Ti₂V₃W₂ in P-31m, trigonal by ML-r2SCAN -> permittivity at 633 nm (ε1) 0